Estimated by a model fitted to DFT

A complex of Hf on the Zr site and a W_Zr substitution in monoclinic ZrO2 was studied in ML-estimated HSE06, where its fixed-charge binding energy (q = 0) equals 0.02 eV.
Within estimated HSE06, Sn at a site normally held by Hf adjacent to interstitial K in monoclinic HfO2 (space group P21/c) is found to have a charge-conserving binding energy for Sn_Hf(-2) + K_i(+1) → Sn_Hf–K_i(-1) of 0.8 eV.